# Values estimated by a neural network for known or invented materials

compound; symmetry; case; theory; remark; result
Fm-3m SrF2(110) on Pnma GeSe(001); -; -; ML-r²SCAN+rVV10; this method failed a lab check; ideal work of separation (W_sep) 0.29 J/m^2
ScBe₂C₂; P3̄m1, no. 164; -; ML-DFT (r2SCAN); -; ΔEf -0.30 eV/atom
Ti5AgGa3; P63/mcm; (11-21) surface; ML-DFT (r2SCAN); -; Ead of H using r²SCAN -1.29 eV
HfSe₂; P3̄m1, no. 164; Ta_Hf defect; ML-hybrid DFT (HSE06); further charges may be stable; trap level Et − Ev (+1/0) 0.76 eV
Pd6GaAl; Fm-3m; (110) surface; ML-DFT (r2SCAN); -; electron work function 4.52 eV
Li7I6Br; R3; -; ML-DFT (r2SCAN); -; compression modulus 15.0 GPa
Al₃Re₃Ge₁₄; Cmcm, no. 63; -; ML-DFT (r2SCAN); -; ΔEf 0.01 eV/atom
AlSiSe₃ in bilayer form; -; -; ML-r²SCAN+rVV10; this method failed a lab check; work of adhesion (Wad) 0.246 J/m^2
Li₂Fe₃SbO₈; P6₃mc, no. 186; (101̄3) surface; ML-r²SCAN+U; -; valence band maximum below the vacuum level 5.51 eV
amorphous La63Al27Si10 oxide; -; -; ML-DFT (r2SCAN); a learned potential made the glass; predicted energy gap including band tails 4.12 eV
Hf4C3O; Pm-3m; C and O on each other's sites, charge: 0; ML-DFT (r2SCAN); -; formation energy of a close antisite pair -0.09 eV
Ga₂O₃; C2/m, no. 12; F_O defect; ML-hybrid DFT (HSE06); further charges may be stable; trap level Et − Ev (+1/0) 4.23 eV
SiS₂; Pnma, no. 62; (001) surface; ML-r²SCAN+rVV10; -; valence band maximum below the vacuum level 6.51 eV
Sr₃LaCr₂O₈; P1, no. 1; -; ML-r²SCAN+U and HSE06; -; ε∞ 4.78
β-In0.5Ga1.5O3/β-Al0.25In0.25Ga1.5O3 on β-Ga2O3(−201); -; -; an ML model of a dielectric-dependent hybrid+SOC; this method failed a lab check; band offset CBM(β-Al₀.₂₅In₀.₂₅Ga₁.₅O₃) − CBM(β-In₀.₅Ga₁.₅O₃) 0.27 eV
Sr₂CuO₂Br₂ in bilayer form; -; -; ML-r²SCAN+rVV10; this method failed a lab check; work of adhesion (Wad) 0.297 J/m^2
Tl₂Ni₂As₃P₃O₁₈; Cm, no. 8; -; ML-hybrid DFT (HSE06); -; predicted bandgap 4.68 eV
Tb₂Pt₂Sn; P4/mbm, no. 127; -; ML-DFT (r2SCAN); -; plasma frequency ωp 4.42 eV
interface of β-Al₀.₂₅In₀.₂₅Ga₁.₅O₃ with β-(Al₀.₃₇₅Ga₀.₆₂₅)₂O₃, (2̄01) orientation, at the in-plane lattice constant of β-AlGaO₃; -; -; an ML model of a dielectric-dependent hybrid+SOC; this method failed a lab check; band offset VBM(β-Al₀.₂₅In₀.₂₅Ga₁.₅O₃) − VBM(β-Al₀.₇₅Ga₁.₂₅O₃) 0.31 eV
MgTe; P6₃/mmc, no. 194; Cuᵢ defect; ML-r²SCAN+rVV10 with HSE06 band edges; further charges may be stable; trap level Et − Ev (+1/0) 1.43 eV
Ba₄Sr₂AsP₂Cl₃; Cc, no. 9; -; ML-r²SCAN+rVV10; -; ΔEf -2.03 eV/atom
K₂SnTe₃; C2/m, no. 12; -; ML-DFT (r2SCAN); -; κL (avg., isotopically pure, 300 K, r2SCAN-BTE) 0.42 W/m-K
Ag₃BiS₃; Cmc2₁, no. 36; (100) surface; ML-DFT (r2SCAN); -; valence band maximum below the vacuum level 5.52 eV
fcc Pt(111)/rhombohedral RbSmO₂(0001) junction; -; -; ML-r²SCAN+rVV10; this method failed a lab check; ideal work of separation (W_sep) 0.65 J/m^2